* monoclinic Al6Ba3O17Si3 (P2/m, #10): ML-DFT (r2SCAN) hole effective mass mp* 7 m₀